## Ag3Sn8As15 (I-4)
ML-r2SCAN+rVV10 results
absorption of a small sphere in water (700 to 1350 nm): 3.44 μm²/μm³

## hexagonal O5Sn3N (P6_3/mcm)
ML-r²SCAN results
absorption of a small sphere in water (700 to 1350 nm): 11.4 μm²/μm³

## orthorhombic CaIrCo (Amm2)
ML-r²SCAN results
absorption of a small sphere in water (700 to 1350 nm): 4.19 μm²/μm³

## VW8Zn4 (I4/mmm)
ML-r²SCAN results
absorption of a small sphere in water (700 to 1350 nm): 3.62 μm²/μm³

## trigonal MgIr3S6 (P-3m1)
ML-r2SCAN+rVV10 results
absorption of a small sphere in water (700 to 1350 nm): 5.02 μm²/μm³

## monoclinic Sr2NiCu3Al4 (C2/c)
ML-r²SCAN results
absorption of a small sphere in water (700 to 1350 nm): 4.95 μm²/μm³

## Y3Cu8Zn (P3m1)
ML-r²SCAN results
absorption of a small sphere in water (700 to 1350 nm): 4.76 μm²/μm³

## hexagonal Al6IrSb2 (P-62m)
ML-r²SCAN results
absorption of a small sphere in water (700 to 1350 nm): 3.80 μm²/μm³

## orthorhombic Zr6ScAu4 (Cmcm)
ML-r²SCAN results
absorption of a small sphere in water (700 to 1350 nm): 4.69 μm²/μm³

## Ca3Ru9Zn2 (Immm)
ML-r²SCAN results
absorption of a small sphere in water (700 to 1350 nm): 3.66 μm²/μm³

## orthorhombic AgAu2Y2 (Pmmn)
ML-r²SCAN results
absorption of a small sphere in water (700 to 1350 nm): 5.19 μm²/μm³

## tetragonal Sc5Mn4Fe20B6 (P4/mmm)
ML-r²SCAN results
absorption of a small sphere in water (700 to 1350 nm): 4.57 μm²/μm³